GaAs/GaAs0.6875P0.3125 on ZnSe(110) was studied in ML-HSE06+SOC (remark: this method failed a lab check), where its barrier height for electrons going from GaAs to GaAs0.6875P0.3125 equals 0.10 eV.
Within ML-HSE06+SOC, In0.875Al0.125P/MgSe on In0.75Ga0.25As(001) (remark: this method failed a lab check) is found to have a barrier height for electrons going from In0.875Al0.125P to MgSe of 0.66 eV.
the GaAs0.5625Sb0.4375/Hg0.25Cd0.75S heterojunction grown on InAs(001) was studied in ML-HSE06+SOC (remark: this method failed a lab check), where its barrier height for electrons going from GaAs0.5625Sb0.4375 to Hg0.25Cd0.75S equals -0.33 eV.
Al0.5Ga0.5As0.25Sb0.75/In0.625Ga0.375As on InP(001) was studied in ML-HSE06+SOC (remark: this method failed a lab check), where its barrier height for electrons going from Al0.5Ga0.5As0.25Sb0.75 to In0.625Ga0.375As equals -1.08 eV.
Within ML-HSE06+SOC, the In0.4375Al0.1875Ga0.375P/Cd0.25Mg0.75S heterojunction grown on In0.6875Al0.3125P(001) (remark: this method failed a lab check) is found to have a barrier height for electrons going from In0.4375Al0.1875Ga0.375P to Cd0.25Mg0.75S of 0.01 eV.
In0.3125Ga0.6875As/InAs0.75P0.25 on Al0.875Ga0.125Sb(001) was studied in ML-HSE06+SOC (remark: this method failed a lab check), where its barrier height for electrons going from In0.3125Ga0.6875As to InAs0.75P0.25 equals 0.06 eV.
the InAs0.6875P0.3125/GaAs0.75Sb0.25 heterojunction grown on InAs0.4375Sb0.5625(001) was studied in ML-HSE06+SOC (remark: this method failed a lab check), where its barrier height for electrons going from InAs0.6875P0.3125 to GaAs0.75Sb0.25 equals 0.00 eV.
the Al0.9375Ga0.0625As0.4375Sb0.5625/In0.8125Ga0.1875As0.0625P0.9375 heterojunction grown on In0.125Al0.875Sb(001) was studied in ML-HSE06+SOC (remark: this method failed a lab check), where its barrier height for electrons going from Al0.9375Ga0.0625As0.4375Sb0.5625 to In0.8125Ga0.1875As0.0625P0.9375 equals -0.67 eV.
the Zn0.1875Mg0.8125Te/CdTe heterojunction grown on Zn0.1875Mg0.8125Se0.25Te0.75(001) was studied in ML-HSE06+SOC (remark: this method failed a lab check), where its barrier height for electrons going from Zn0.1875Mg0.8125Te to CdTe equals -0.88 eV.
Within ML-HSE06+SOC, InAs0.0625P0.9375/In0.1875Al0.8125As on In0.5Ga0.5As(110) (remark: this method failed a lab check) is found to have a barrier height for electrons going from InAs0.0625P0.9375 to In0.1875Al0.8125As of 0.53 eV.
the In0.6875Ga0.3125As0.5P0.5/Al0.4375Ga0.5625As0.25Sb0.75 heterojunction grown on In0.625Al0.375As(001) was studied in ML-HSE06+SOC (remark: this method failed a lab check), where its barrier height for electrons going from In0.6875Ga0.3125As0.5P0.5 to Al0.4375Ga0.5625As0.25Sb0.75 equals 0.89 eV.
Within ML-HSE06+SOC, the GaAs0.0625P0.9375/In0.125Ga0.875P heterojunction grown on GaAs(001) (remark: this method failed a lab check) is found to have a barrier height for electrons going from GaAs0.0625P0.9375 to In0.125Ga0.875P of 0.09 eV.
the In0.3125Ga0.6875As/AlAs heterojunction grown on AlSb(001) was studied in ML-HSE06+SOC (remark: this method failed a lab check), where its barrier height for electrons going from In0.3125Ga0.6875As to AlAs equals 0.71 eV.
the In0.5625Al0.4375P/ZnSe0.875Te0.125 heterojunction grown on InP(110) was studied in ML-HSE06+SOC (remark: this method failed a lab check), where its barrier height for electrons going from In0.5625Al0.4375P to ZnSe0.875Te0.125 equals -0.25 eV.
the AlAs0.1875P0.0625Sb0.75/Hg0.125Zn0.25Cd0.3125Mg0.3125Se heterojunction grown on InP(001) was studied in ML-HSE06+SOC (remark: this method failed a lab check), where its barrier height for electrons going from AlAs0.1875P0.0625Sb0.75 to Hg0.125Zn0.25Cd0.3125Mg0.3125Se equals -0.79 eV.
the Zn0.25Cd0.75Se/In0.8125Ga0.1875As0.25P0.75 heterojunction grown on InP(110) was studied in ML-HSE06+SOC (remark: this method failed a lab check), where its barrier height for electrons going from Zn0.25Cd0.75Se to In0.8125Ga0.1875As0.25P0.75 equals 0.08 eV.
the GaAs0.75P0.25/GaAs0.75Sb0.25 heterojunction grown on InP(001) was studied in ML-HSE06+SOC (remark: this method failed a lab check), where its barrier height for electrons going from GaAs0.75P0.25 to GaAs0.75Sb0.25 equals -0.07 eV.
Hg0.375Mg0.625Te/Hg0.1875Cd0.8125S0.4375Te0.5625 on GaSb(110) was studied in ML-HSE06+SOC (remark: this method failed a lab check), where its barrier height for electrons going from Hg0.375Mg0.625Te to Hg0.1875Cd0.8125S0.4375Te0.5625 equals -0.68 eV.
Within ML-HSE06+SOC, the Al0.625Ga0.375As0.625Sb0.375/Si0.65625Ge0.34375 heterojunction grown on GaAs(001) (remark: this method failed a lab check) is found to have a barrier height for electrons going from Al0.625Ga0.375As0.625Sb0.375 to Si0.65625Ge0.34375 of -0.47 eV.
the Al0.3125Ga0.6875As0.9375P0.0625/Al0.875Ga0.125As heterojunction grown on GaP(001) was studied in ML-HSE06+SOC (remark: this method failed a lab check), where its barrier height for electrons going from Al0.3125Ga0.6875As0.9375P0.0625 to Al0.875Ga0.125As equals -0.36 eV.
the In0.6875Al0.3125P/Al0.8125Ga0.1875Sb heterojunction grown on InP(110) was studied in ML-HSE06+SOC (remark: this method failed a lab check), where its barrier height for electrons going from In0.6875Al0.3125P to Al0.8125Ga0.1875Sb equals 0.18 eV.
the MgS0.75Te0.25/In0.3125Al0.6875As heterojunction grown on InP(110) was studied in ML-HSE06+SOC (remark: this method failed a lab check), where its barrier height for electrons going from MgS0.75Te0.25 to In0.3125Al0.6875As equals -0.24 eV.
the ZnSe0.25Te0.75/Zn0.125Mg0.875Se heterojunction grown on InP(110) was studied in ML-HSE06+SOC (remark: this method failed a lab check), where its barrier height for electrons going from ZnSe0.25Te0.75 to Zn0.125Mg0.875Se equals -0.18 eV.
the ZnS/Si0.75Ge0.25 heterojunction grown on Si(001) was studied in ML-HSE06+SOC (remark: this method failed a lab check), where its barrier height for electrons going from ZnS to Si0.75Ge0.25 equals -0.33 eV.
Within ML-HSE06+SOC, Si0.65625Ge0.34375/Ge on Si0.75Ge0.25(001) (remark: this method failed a lab check) is found to have a barrier height for electrons going from Si0.65625Ge0.34375 to Ge of 0.29 eV.
Within ML-HSE06+SOC, the In0.25Ga0.75As0.375P0.625/Al0.875Ga0.125As heterojunction grown on GaAs(110) (remark: this method failed a lab check) is found to have a barrier height for electrons going from In0.25Ga0.75As0.375P0.625 to Al0.875Ga0.125As of 0.08 eV.
Within ML-HSE06+SOC, InAs/In0.9375Ga0.0625P on InP(110) (remark: this method failed a lab check) is found to have a barrier height for electrons going from InAs to In0.9375Ga0.0625P of 0.37 eV.
the InAs0.9375Sb0.0625/In0.9375Al0.0625As0.5P0.5 heterojunction grown on GaSb(110) was studied in ML-HSE06+SOC (remark: this method failed a lab check), where its barrier height for electrons going from InAs0.9375Sb0.0625 to In0.9375Al0.0625As0.5P0.5 equals 0.16 eV.
GaAs/GaP on ZnSe0.9375Te0.0625(001) was studied in ML-HSE06+SOC (remark: this method failed a lab check), where its barrier height for electrons going from GaAs to GaP equals 0.07 eV.
the Si/Si0.21875Ge0.78125 heterojunction grown on Ge(001) was studied in ML-HSE06+SOC (remark: this method failed a lab check), where its barrier height for electrons going from Si to Si0.21875Ge0.78125 equals 0.73 eV.
Within ML-HSE06+SOC, GaSb/In0.375Al0.625Sb on InP(001) (remark: this method failed a lab check) is found to have a barrier height for electrons going from GaSb to In0.375Al0.625Sb of -0.06 eV.
the In0.1875Al0.8125Sb/In0.1875Al0.3125Ga0.5As heterojunction grown on GaSb(001) was studied in ML-HSE06+SOC (remark: this method failed a lab check), where its barrier height for electrons going from In0.1875Al0.8125Sb to In0.1875Al0.3125Ga0.5As equals -0.92 eV.